A fitted model's guesses for known or invented materials (not calculations).

With ML-r²SCAN+rVV10, we obtain for amorphous Ge30Mg25Si23Al22 oxide (remark: a learned potential made the glass) a mass density of 3.36 g/cm^3.
With ML-r²SCAN+rVV10, we obtain for amorphous Si52Sr26P17Mg5 oxide (remark: a learned potential made the glass) a mass density of 3.02 g/cm^3.
With ML-r²SCAN+rVV10, we obtain for melt-quenched amorphous HfO2–Ta2O5–Al2O3 (88.9 mol% HfO2, 7.2 mol% Ta2O5, 3.9 mol% Al2O3) (remark: a learned potential made the glass) a mass density of 9.01 g/cm^3.
With ML-r²SCAN, we obtain for amorphous Fe51Co38B4Hf7 (remark: a learned potential made the glass) a mass density of 8.84 g/cm^3.
Calculations on a-Fe72Ta16Al12 (at.%) with ML-r²SCAN (remark: a learned potential made the glass) yield a mass density of 9.17 g/cm^3.
Calculations on melt-quenched amorphous Bi2O3–Nb2O5–SiO2 (55.6 mol% Bi2O3, 15.4 mol% Nb2O5, 29.1 mol% SiO2) with ML-r²SCAN+rVV10 (remark: a learned potential made the glass) yield a mass density of 7.00 g/cm^3.
Calculations on melt-quenched amorphous Ta2O5–Al2O3–Nb2O5 (70 mol% Ta2O5, 21 mol% Al2O3, 9 mol% Nb2O5) with ML-r²SCAN+rVV10 (remark: a learned potential made the glass) yield a mass density of 6.53 g/cm^3.
With ML-r²SCAN+rVV10, we obtain for melt-quenched amorphous TeO2–La2O3 (76.5 mol% TeO2, 23.5 mol% La2O3) (remark: a learned potential made the glass) a mass density of 5.63 g/cm^3.